# Machine-learning estimates (not simulated directly)

ML-r2SCAN meta-GGA run on LiLa7V3Co3O20 (P212121) finished: optical permittivity ε_opt = 5.92
ML-r2SCAN meta-GGA run on TlCa4Sb3O12 (R3, No. 146) finished: E_f = -2.29 eV per atom
an ML model of a learned potential run on non-crystalline SiScMgOxNy (Si:Sc:Mg = 65:25:10, O:N = 85:15) finished: mass per unit volume = 2.77 g cm⁻³
ML-r2SCAN meta-GGA run on MnBiS2Br7Cl2 (P-1, No. 2) finished: effective mass of a hole (m*_h) = 5.8 m0